Neural-network predictions for real and hypothetical materials:

ML-r2SCAN+rVV10 run on KNaIr4Zn2Sn4 (P4mm) finished: elastic shear modulus = 25.1 GPa
ML-r2SCAN+rVV10 with HSE06 band edges run on P63/mmc Ti2AlN(0001) on Immm LiC(011), fit 4 (remark: this method failed a lab check) finished: barrier height ΦBn = 0.41 eV
ML-r2SCAN+rVV10 run on AlAsO₄·H₂O(1-11) slab (P-1) finished: ionization energy = 7.76 eV
ML-r²SCAN run on La₅Ag (C2/m) finished: elastic shear modulus = 15.2 GPa
ML-r²SCAN run on CoRe/a-HfO₂ interface (remark: a learned potential made the glass; this method failed a lab check) finished: eWF = 4.28 eV
an ML model of a learned potential run on amorphous As48Cr31Al16La5 oxide finished: density ρ = 3.55 g/cc
ML-r²SCAN run on SrRu₃O₉ (Amm2) finished: estimated E_gap = 0.00 eV
ML-r2SCAN+rVV10 run on C₁₀H₈N₂Sn₈ (P2₁/c) finished: hole effective mass mh* = 0.62 m_0
ML-HSE run on RaPdTeO₆(11-20) slab (P312), from the bulk band edges finished: ionization energy = 7.79 eV
ML-r2SCAN with HSE06's shift run on amorphous As₁₉Ge₂₃Ti₅₈ (remark: a learned potential made the glass; this method failed a lab check) finished: estimated band gap energy by the Tauc method = 2.78 eV
ML-r²SCAN run on crystalline W₃CrN₄/a-Al₂O₃ interface (remark: a learned potential made the glass; this method failed a lab check) finished: eWF = 5.06 eV
ML-r2SCAN+rVV10 run on Na₃SnBi₂(010) slab (Cmcm) finished: γ_surf = 0.38 J/m²
ML-r²SCAN run on TaNi8Te3Pd8 (Fmm2) finished: elastic shear modulus = 40.2 GPa
ML-r²SCAN run on Ba₂MnPdF₁₁ (P-3m1), at T = 300 K finished: monoisotopic lattice thermal conductivity = 1.14 W m-1 K-1
an ML model of a dielectric-dependent hybrid + SOC run on β-Al0.75Ga1.25O3/β-Al1.5In0.25Ga0.25O3 on β-Al0.5Ga1.5O3(001) (remark: this method failed a lab check) finished: valence band lineup (β-Al₀.₇₅Ga₁.₂₅O₃ measured from β-Al₁.₅In₀.₂₅Ga₀.₂₅O₃) = 0.21 eV
ML-HSE run on amorphous Si57Al17Sc18Ti8 oxide (remark: a learned potential made the glass) finished: estimated band gap including tail states = 4.83 eV